Surrogate-model predictions

At the ML-r²SCAN level, La$_{3}$Mg$_{2}$Cu$_{3}$ (space group P6$_{3}$/mcm) shows a plasma frequency of 2.57 eV.